All values below are estimates from a machine-learned model of what the named method would give, not calculations or measurements. Some random noise has been added.

Note that the surrogate HSE06 defect-pair binding energy (all species neutral, positive for attraction) for magnesium on the W sublattice immediately neighbouring magnesium on the W sublattice in monolayer WSe2 is about 0.9 eV.
Result for the Tl (0001)/Ti-terminated Ti2AlN (0001) boundary decorated with 12.1 atoms/nm² of magnesium (remark: this method has passed no lab check, and failed one on pairs that react), surrogate r2SCAN+rVV10 level, interfacial work of separation: 1.6 J/m^2.
The table lists the surrogate HSE06 association energy for neutral pair from neutral constituents (isolated defects minus complex) for the Cd–Cr complex (Cd_Ga–Cr_i) in beta-Ga2O3 (#12) as 4.60 eV.
Going by surrogate r2SCAN, the interfacial segregation energy (energy at the preferred interface site, taking the semiconductor interior as zero) for one fluorine atom in an interstitial position at the interface between Zr5Ge3 and SiGe (110) (remark: an idealized interface) should be -1.3 eV.
What does surrogate HSE06 give for the vacancy-dopant cluster binding energy (amount by which the neutral cluster lies below all its isolated neutral parts) of a vacant site bordered by one Se and three Al in substitutional positions in Si-I? about 6.13 eV.
The surrogate HSE06 data give the binding energy (positive if they attract) (between neutral defects) for a defect pair of a substitutional Sr atom and a substitutional F atom in germanium (Ge) as 2.94 eV.
According to surrogate HSE06, the interstitial trapping energy for an extra palladium atom between lattice sites attached to a vacant site bordered by one Ga in substitutional positions in Si (silicon) (remark: all defects neutral) equals about 3.9 eV.
The segregation energy (best interface site versus semiconductor bulk, negative values favour pile-up) that surrogate r2SCAN assigns to a single beryllium atom replacing Si at the interface of GdSi on Si (110) (remark: an idealized interface) is -1.6 eV.
